Machine-learning estimates, not calculations

Calculations on a film of α-CdP2(110) on antifluorite Na2Te(110) with ML-predicted r2SCAN+rVV10 yield a work of separation of 0.7 J/m².